tetragonal SrBaPt2Cu (I-4m2, No. 119) was studied in ML-r2SCAN, where its smallest principal value of unscreened ħω_p equals 3.1 eV.